ML estimates for possibly hypothetical materials.

Calculations on the (1-12) facet of Bi2 Br6 W1 (#2) with ML-r2SCAN+rVV10 yield a surface energy of 0.16 J/m2.
With ML-r2SCAN meta-GGA, we obtain for the (001) facet of Co16 Cu3 Ta4 Zn9 (#139) a surface energy of 1.86 J/m2.
With ML-r2SCAN meta-GGA, we obtain for the (100) facet of Ir8 Nb1 Ta1 (#38) a surface energy of 2.75 J/m2.
Calculations on the (150) surface of Sr2ReCu2N (Cmmm) with ML-r2SCAN meta-GGA yield a surface energy of 0.88 J/m2.